Rough figures, taken from calculations and perturbed at random

zinc-blende GaP, complex of Cd at a Ga site and a P vacancy
functional: approximate HSE06
remark: v_P can rearrange into a lower defect
complex binding energy with E_F at the valence band's top: 1.87 eV

wurtzite GaN, Si_Ga substitutional defect and the N_i defect side by side
functional: approximate HSE06
charge-conserving binding energy for Si_Ga(+1) + N_i(-1) → Si_Ga–N_i(0): 1.27 eV

monoclinic HfO2 (space group P21/c), H interstitial beside Ba replacing a Hf atom
functional: approximate HSE06
remark: the host may rearrange around Ba_Hf(0)
neutral complex dissociation energy: 4.33 eV

SiGe, ordered as zinc blende (the real alloy is random), B_Ge-V_Si pair
functional: approximate HSE06
binding energy (positive if they attract) (Fermi level at the conduction band's bottom): -1.05 eV

β-Ga2O3 (space group C2/m), O vacancy in the first coordination shell of In occupying one Ga site
functional: approximate HSE06
binding energy when E_F lies at the conduction band's bottom: 0.38 eV

monoclinic ZrO2, complex of a Ga atom occupying a Zr site and Ta substituting for Zr
functional: approximate HSE06
remark: the host may rearrange around Ga_Zr–Ta_Zr(+2); the host may rearrange around Ga_Zr(+2)
pair binding energy for a Fermi level at the host's own trapped hole's level: -0.28 eV

diamond, Al_C-Si_C complex
functional: approximate HSE06
binding energy of the neutral pair: -1.44 eV

4H-SiC, O on the C sublattice as a nearest neighbour of S substituting for C
functional: approximate HSE06
binding energy (positive if they attract) (O_C(0) + S_C(0) → O_C–S_C(0)): 0.71 eV

HfSiO4 (space group I41/amd), vacancy of O next to a vacancy of O
functional: approximate HSE06
binding energy (positive if they attract) (v_O(0) + v_O(+1) → v_O–v_O(+1)): 1.1 eV

2H-MoS2 (space group P63/mmc), P_S-Ti_Mo complex
functional: approximate HSE06
remark: P_S–Ti_Mo(-3) may not be converged
complex binding energy for total charge -3: -1.34 eV

wurtzite AlN (space group P63mc), Si on Al's site next to a vacancy of Al
functional: approximate HSE06
remark: v_Al can rearrange into a lower defect
complex binding energy for total charge +2: -0.35 eV

silicon, nearest-neighbour configuration of interstitial Ni and a single N atom replacing Si
functional: approximate HSE06
remark: the host may rearrange around N_Si–Ni_i(-1)
binding energy when E_F lies at mid-gap: 0.3 eV

HfZrO4 (space group Pc), C substituting for O adjacent to Al on the Hf sublattice, an ordered alloy
functional: approximate HSE06
remark: the host may rearrange around C_O(+4)
binding energy of the +3 complex: 2.91 eV

cubic Y2O3 (space group Ia-3), N_O substitutional defect as a nearest neighbour of substitutional F on the O site
functional: approximate HSE06
energy gain upon F_O(+1) + N_O(+2) → F_O–N_O(+3): -0.48 eV

alpha-Al2O3 (space group R-3c), complex of an interstitial O atom and one Cl atom in place of a host O atom at nearest-neighbour separation
functional: approximate HSE06
neutral complex dissociation energy: 5.14 eV

α-quartz SiO2, extra, interstitial Na atom beside S in place of one O atom
functional: approximate HSE06
neutral complex dissociation energy: 0.76 eV

fluorite CaF2, nearest-neighbor pair of a missing fluorine atom and yttrium in place of one calcium atom
functional: approximate HSE06
binding energy (positive if they attract) (Y_Ca(+1) + v_F(0) → Y_Ca–v_F(+1)): -0.49 eV

ZrSiO4 (space group I41/amd), Al_Si-P_Si complex
functional: approximate HSE06
binding energy, neutral complex from neutral partners: 5.9 eV

zinc-blende InP, vacant P site beside substitutional C on the P sublattice
functional: approximate HSE06
pair binding energy (C_P(-1) + v_P(+3) → C_P–v_P(+2)): 0.66 eV

zinc-blende CdTe, H interstitial and a vacant Te site on neighbouring sites
functional: approximate HSE06
complex binding energy, v_Te(0) + H_i(+1) → v_Te–H_i(+1): 1.28 eV

rhombohedral LaAlO3, complex of the O monovacancy and substitutional Ca on the La site at nearest-neighbour separation
functional: approximate HSE06
binding energy of the pair in charge state 0: 0.14 eV

h-BN (space group P63/mmc), empty N lattice site and one C atom in place of a host B atom on neighbouring sites
functional: approximate HSE06
remark: C_B–v_N can rearrange into a lower defect
neutral complex dissociation energy: 1.7 eV

rutile SnO2 (space group P42/mnm), Zn_Sn-H_i complex
functional: approximate HSE06
binding energy associated with Zn_Sn(-1) + H_i(+1) → Zn_Sn–H_i(0): 1.43 eV

crystalline InGaZnO4, with Ga and Zn ordered in rows, nearest-neighbor pair of an O_i interstitial and tin substituting for indium
functional: approximate HSE06
remark: Sn_In–O_i(-1) is lower with its parts further apart
binding energy of the -1 complex: 0.02 eV

zinc-blende GaSb, Ga on Sb's site next to Zn on Ga's site
functional: approximate HSE06
equilibrium binding energy at the conduction band's bottom: -1.18 eV

litharge-type SnO, complex of substitutional Ga on the Sn sublattice and K on the Sn site
functional: approximate HSE06
neutral-state association energy: 1.12 eV

zinc-blende BAs, interstitial H atom with a single H interstitial as its nearest neighbour
functional: approximate HSE06
binding energy (positive if they attract) (H_i(0) + H_i(0) → H_i–H_i(0)): 1.93 eV

diamond-cubic Ge (space group Fd-3m), first-neighbour pair formed by C on the Ge sublattice and substitutional Bi on the Ge site
functional: approximate HSE06
binding energy (positive if they attract) (Bi_Ge(+1) + C_Ge(0) + e⁻ → Bi_Ge–C_Ge(0)): 0.26 eV